Machine-learning estimates, not calculations

P-31c Ti6O(0001) on P6222 NbGe2(0001) / surrogate r2SCAN+rVV10 / ideal work of separation: 4.8 J/m^2
C2/m TaSb2(20-1) deposited on Cmce BaSiN2(010) / surrogate r2SCAN+rVV10 (remark: this method failed a lab check: work of separation) / ideal work of separation: 0.7 J/m^2
Pmmn RuB2(100) deposited on R-3m RbLuS2(0001) / surrogate r2SCAN+rVV10 (remark: this method failed a lab check: work of separation) / ideal work of separation: 0.4 J/m^2
R3m GeTe(11-20) deposited on P6_3/mmc Na3As(0001) / surrogate r2SCAN+rVV10 / ideal work of separation: 0.8 J/m^2